At the ML-r2SCAN+rVV10 level, monolayer ZrSe2 on Ta(111) shows an unrelaxed work of separation W_sep of 2.25 J m⁻².